Surrogate-model predictions

o-HfO2 (Pca21), single Na interstitial with F substituting for O as its nearest neighbour; ML-HSE06; binding energy associated with F_O(-1) + Na_i(-1) → F_O–Na_i(-2) 0.91 eV